Machine-learning estimates, not calculations

surrogate HSE06 run on alpha-aluminum(III) oxide, As_Al–Ge_Al center finished: binding energy (positive if they attract) (Fermi level at the conduction band's bottom) = -0.63 eV
ML-estimated HSE06 run on 4H-carborundum, B_C–Mg_Si center finished: binding energy (positive if they attract) (B_C(-1) + Mg_Si(0) → B_C–Mg_Si(-1)) = 1.14 eV